ML estimates for real and hypothetical materials:

Calculations on Li3NbO3 in C2 with ML-r2SCAN meta-GGA yield an effective mass (holes) of 1.06 m0. With ML-r2SCAN+rVV10, we obtain for Sn14H8N4Se2 in P2_1/c, no. 14 an effective mass of electrons of 0.40 m0. With ML-r2SCAN and r2SCAN+rVV10, we obtain for AsSF3 in P2_1/c, no. 14 an electronic dielectric constant of 2.72. Calculations on amorphous Ge88Sr12 oxide with ML-r2SCAN+rVV10 (remark: a learned potential made the glass) yield a Young's modulus of 54 GPa. Calculations on Ti5Ni2Zn4 in Pbam, no. 55 with ML-r2SCAN meta-GGA yield an estimated band-gap energy of 0.00 eV. Calculations on amorphous In34Ge13Se53 with ML-r2SCAN+rVV10 (remark: a learned potential made the glass) yield a Young's modulus of 34.1 GPa. Calculations on Co on Zn's site in Zn2SnSiP4 in I-4 with ML-HSE06 hybrid DFT (remark: further charges may be stable) yield a (+1/0) CTL above the VBM of 0.01 eV. Calculations on the (110) BaSr26O27 surface in Fm-3m, no. 225 with ML-r2SCAN meta-GGA yield a surface energy γ of 0.95 J/m². Calculations on amorphous Ge27In15Se58 with ML-r2SCAN+rVV10 (remark: a learned potential made the glass) yield a density ρ of 4.94 g/cm3. Calculations on B migration by the vacancy mechanism in BONH2 in P212121 (charge: 2, path: the easiest) with ML-r2SCAN on a learned potential's paths yield an Em of 2.08 eV. With ML-GW (G0W0 from r2SCAN), we obtain for Ta2AlSnMo3 in Pmm2, no. 25 an estimated band-gap energy of 0.19 eV. Calculations on CsAuPuS3 in Cmcm with ML-r2SCAN+rVV10 yield an effective mass (holes) of 1.77 m0. Calculations on the a-HfO2/La3W interface with ML-r2SCAN meta-GGA (remark: a learned potential made the glass; this method failed a lab check) yield an effective work function of the metal on the dielectric of 3.28 eV. With ML-r2SCAN+rVV10 with HSE06 band edges, we obtain for a CdF2(110)/RbF(100) heterostructure, lattice match 2 a valence-band edge of CdF2 above that of RbF of 0.06 eV. Calculations on HfNbV4 in F-43m, no. 216 with ML-r2SCAN meta-GGA yield a modulus of rigidity of 16.8 GPa. With ML-r2SCAN meta-GGA, we obtain for YMnTiO4 in P1, no. 1 (remark: without LO-TO splitting) an ω_max(Γ) of 644 cm^-1.